Machine-learning estimates, not calculations

When tetragonal SnO₂(100) with a rock-salt TbTe(100) overlayer is calculated with ML-estimated r2SCAN+rVV10 (remark: this method failed a lab check: work of separation), the interfacial work of separation is 1.98 J/m^2.
When P6/mmm MgB2(0001) on P6/mmm YSi2(10-11) is calculated with ML-estimated r2SCAN+rVV10, the interfacial work of separation is 3.07 J/m^2.
We ran ML-estimated r2SCAN+rVV10 on cubic TaC(100) with a tetragonal MoO₂(001) overlayer and found that its interfacial work of separation is 1.79 J/m^2.
We ran ML-estimated r2SCAN+rVV10 on rhombohedral KErTe₂(101̄4) with a cubic ZnSe(110) overlayer and found that its interfacial work of separation is 0.32 J/m^2.
When hexagonal TaB₂(101̄2) with a cubic ScSe(100) overlayer is calculated with ML-estimated r2SCAN+rVV10, the interfacial work of separation is 2.07 J/m^2.
When tetragonal Nb₄N₅(100) with a tetragonal Hf₂Ge(101) overlayer is calculated with ML-estimated r2SCAN+rVV10, the interfacial work of separation is 3.18 J/m^2.
When cubic GeTe(110) with a SiC(110) [F4̄3m] overlayer is calculated with ML-estimated r2SCAN+rVV10, the interfacial work of separation is 2.13 J/m^2.
When tetragonal HfO₂(101) with a zircon-type TbVO₄(100) overlayer is calculated with ML-estimated r2SCAN+rVV10, the interfacial work of separation is 1.42 J/m^2.
When Im-3m Li(100) on Pm-3m FeNi3(100) is calculated with ML-estimated r2SCAN+rVV10, the interfacial work of separation is 2.68 J/m^2.
We ran ML-estimated r2SCAN+rVV10 on cubic Cs₂TeCl₆(110) with an orthorhombic ScAlO₃(001) overlayer and found that its interfacial work of separation is 0.36 J/m^2.
We ran ML-estimated r2SCAN+rVV10 on Ibam Ba2ZnAs2(010) on I4/mmm Sr4P2O(001) and found that its interfacial work of separation is 1.11 J/m^2.
When cubic InP(100) with a tetragonal TiAl(001) overlayer is calculated with ML-estimated r2SCAN+rVV10 (remark: this method failed a lab check: work of separation), the interfacial work of separation is 3.8 J/m^2.
We ran ML-estimated r2SCAN+rVV10 on tetragonal Nb₅Ge₃(110) with a fcc Co(110) overlayer and found that its interfacial work of separation is 4.71 J/m^2.
When P63/mmc NiSb(10-10) on I4/mmm Sr2TiO4(001) is calculated with ML-estimated r2SCAN+rVV10 (remark: this method failed a lab check: work of separation), the interfacial work of separation is 0.69 J/m^2.
When SiO₂(100) [P4₁2₁2] with a tetragonal Ta₅Ge₃(110) overlayer is calculated with ML-estimated r2SCAN+rVV10 (remark: this method failed a lab check: work of separation), the interfacial work of separation is 2.9 J/m^2.
We ran ML-estimated r2SCAN+rVV10 on the Al(001)/baddeleyite-type ZrO₂(001) interface (remark: this method failed a lab check: a work of adhesion's change between two substrates) and found that its interfacial work of separation is 1.31 J/m^2.
When the TiAl(101)/ZnGa₂O₄(001) interface is calculated with ML-estimated r2SCAN+rVV10 (remark: this method failed a lab check: a work of adhesion's change between two substrates), the interfacial work of separation is 1.72 J/m^2.
When tetragonal Zr₅Te₄(100) with a cubic LaCd(110) overlayer is calculated with ML-estimated r2SCAN+rVV10, the interfacial work of separation is 1.17 J/m^2.
When hexagonal Ni₃N(0001) with a cubic Pd₃Sn(110) overlayer is calculated with ML-estimated r2SCAN+rVV10, the interfacial work of separation is 3.39 J/m^2.
We ran ML-estimated r2SCAN+rVV10 on double perovskite Ca₃WO₆(001) with a body-centered tetragonal In(101) overlayer (remark: this method failed a lab check: work of separation) and found that its interfacial work of separation is 0.88 J/m^2.
We ran ML-estimated r2SCAN+rVV10 on cubic TmMg(110) with a tetragonal Mo₂B(001) overlayer and found that its interfacial work of separation is 3.52 J/m^2.
When tetragonal AgGaSe₂(110) with a tetragonal KN₃(112) overlayer is calculated with ML-estimated r2SCAN+rVV10, the interfacial work of separation is 0.31 J/m^2.
We ran ML-estimated r2SCAN+rVV10 on the Tl(0001)/ZrO2-terminated BaZrO₃(001) interface (remark: this method failed a lab check: a work of adhesion's change between two substrates) and found that its interfacial work of separation is 0.59 J/m^2.
We ran ML-estimated r2SCAN+rVV10 on rhombohedral RbLuSe₂(101̄4) with a cubic CoSi₂(111) overlayer (remark: this method failed a lab check: work of separation) and found that its interfacial work of separation is 0.64 J/m^2.